Rough figures, taken from calculations and perturbed at random

1. HfZrO4 (Pc), complex of a vacant O site and a H_i interstitial, an ordered alloy: approximate HSE06 (remark: the atom fills the vacancy) binding energy for all-neutral constituents 2.82 eV
2. rhombohedral YOF, Zr interstitial with charge +4: approximate HSE06 (remark: In r2SCAN the search met a form with two or more host atoms on other elements' sites, 3.4 eV under the path's top; The lowest form's or the saddle's largest moves, in the smaller cell and then in HSE06, add up to over 0.8 Å, so HSE06's value is less sure) energy barrier for diffusion (excluding formation) (within the (0 0 1) plane) 3.63 eV
3. polar orthorhombic HfO2, F on O's site next to Zr on Hf's site: approximate HSE06 binding energy evaluated at the host's own trapped hole's level -0.03 eV
4. hexagonal GaN, C_N-F_N complex: approximate HSE06 complex binding energy for total charge -1 0.26 eV
5. wurtzite AlN (P63mc), B on Al's site next to a vacancy of N: approximate HSE06 (remark: B_Al–v_N can rearrange into a lower defect) fixed-charge binding energy for B_Al(0) + v_N(+2) → B_Al–v_N(+2) 1.24 eV
6. SiC (P63mc), Te_Si bound to a nearest-neighbour Si vacancy in the +1 charge state, 4H, unpaired electrons: 1: approximate r2SCAN kinetic barrier to long-range diffusion (within the (0 0 1) plane) 5.79 eV
7. GeO2 (P42/mnm), Sb on interstitial sites [+3], rutile: approximate r2SCAN migration barrier (in all three dimensions) 2.2 eV
8. SiO2 (P3221), N hopping via vacancies, α-quartz, on O's site, paired with a vacancy of O, charge +1: approximate r2SCAN (remark: r2SCAN's barrier changed by -0.33 eV from the smaller supercell to the larger, so it may not be converged in the cell's size; In r2SCAN a form with the empty site further from the guest, or the host further rearranged, lies up to 1.1 eV below the lowest compact form; The r2SCAN search in 72 sites also met a path whose top is at only about 3.4 eV) activation energy for migration (in all three dimensions) 4.23 eV